Machine-learning estimates, not calculations

| crystal | space group | system | method | migration barrier [eV] |
|---|---|---|---|---|
| rock salt ZrN | - | vacancy-mediated ruthenium diffusion on the nitrogen sublattice | estimated DFT (r2SCAN) | 3.98 |
| bulk 2H-WS2 | - | molybdenum diffusing interstitially, charge state +2 | ML-DFT (r2SCAN) | 1.2 |
| zinc blende CdTe | - | zirconium diffusing interstitially, charge state +2 | ML-estimated hybrid DFT (HSE06) | 1.29 |
| zinc blende GaSb | - | manganese diffusing interstitially, charge state +2 | ML-predicted DFT (r2SCAN) | 0.66 |
| ZrSiO4 | I41/amd | La migration by the interstitial mechanism, zircon-type, charge +3 | ML-estimated DFT (r2SCAN) | 1.34 |
| diamond-cubic C | - | gold diffusing interstitially, charge state 0 | surrogate DFT (r2SCAN) | 5.13 |
| diamond-cubic Si | - | vacancy-mediated iodine diffusion on the silicon sublattice, charge state +1 | ML-predicted DFT (r2SCAN) | 1.96 |
| zinc blende BAs | - | tantalum diffusing interstitially, charge state +1 | estimated DFT (r2SCAN) | 2.73 |
| orthorhombic Si2N2O | - | vacancy-mediated sulfur diffusion on the nitrogen sublattice, charge state 0 | ML-DFT (r2SCAN) | 4.71 |
| SnO | P4/nmm | Sc migration by the interstitial mechanism, tetragonal, charge +3 | surrogate hybrid DFT (HSE06) | 0.98 |
| 4H-SiC | - | vacancy-mediated arsenic diffusion on the carbon sublattice, charge state -2 | surrogate DFT (r2SCAN) | 3.42 |
| β-Si3N4 | - | vacancy-mediated gallium diffusion on the nitrogen sublattice, charge state +1 | surrogate hybrid DFT (HSE06) | 4.51 |
| rutile TiO2 | - | antimony diffusing interstitially, charge state +3 | ML-DFT (r2SCAN) | 1.46 |
| bcc W | - | vacancy-mediated bromine diffusion on the tungsten sublattice | ML-predicted DFT (r2SCAN) | 2 |
| α-quartz GeO2 | - | chromium diffusing interstitially, charge state 0 | surrogate DFT (r2SCAN) | 0.99 |
| α-quartz SiO2 | - | vacancy-mediated selenium diffusion on the oxygen sublattice, charge state 0 | surrogate hybrid DFT (HSE06) | 5.17 |
| ordered zinc blende In0.5Ga0.5As | - | beryllium diffusing interstitially, charge state 0 | surrogate hybrid DFT (HSE06) | 0.84 |
| rhombohedral YOF | - | hafnium diffusing interstitially, charge state +2 | surrogate DFT (r2SCAN) | 2.02 |
| bixbyite Sc2O3 | - | molybdenum diffusing interstitially, charge state +6 | ML-predicted DFT (r2SCAN) | 2.4 |
| ZrO2 | P42/nmc | Ga migration by the vacancy mechanism, tetragonal, on Zr's site, paired with a vacancy of Zr, charge -5 | surrogate DFT (r2SCAN) | 2.59 |
| θ-Al2O3 | - | silver diffusing interstitially, charge state +2 | ML-DFT (r2SCAN) | 0.46 |
| rock salt MgO | - | vacancy-mediated yttrium diffusion on the magnesium sublattice, charge state -1 | estimated hybrid DFT (HSE06) | 2.83 |
| bixbyite In2O3 | - | vacancy-mediated rhenium diffusion on the indium sublattice, charge state +1 | estimated DFT (r2SCAN) | 3.33 |
| zinc blende AlAs | - | zirconium diffusing interstitially, charge state +2 | ML-predicted DFT (r2SCAN) | 1.73 |
| zinc blende ZnS | - | silicon diffusing interstitially, charge state 0 | ML-DFT (r2SCAN) | 0.82 |
| bixbyite Y2O3 | - | vanadium diffusing interstitially, charge state +3 | ML-predicted hybrid DFT (HSE06) | 2.03 |
| wurtzite GaN | - | vacancy-mediated zirconium diffusion on the gallium sublattice, charge state -2 | ML-DFT (r2SCAN) | 2.4 |
| rhombohedral AlLaO3 | - | gallium diffusing interstitially, charge state +1 | ML-predicted DFT (r2SCAN) | 1.21 |
| hexagonal La2O3 | - | chlorine diffusing interstitially, charge state +1 | surrogate DFT (r2SCAN) | 1.08 |
| cuprite Cu2O | - | antimony diffusing interstitially, charge state -1 | surrogate DFT (r2SCAN) | 0.53 |
| wurtzite AlN | - | chromium diffusing interstitially, charge state +1 | ML-hybrid DFT (HSE06) | 2.15 |
| bulk 2H-WSe2 | - | copper diffusing interstitially, charge state +1 | estimated DFT (r2SCAN) | 0.63 |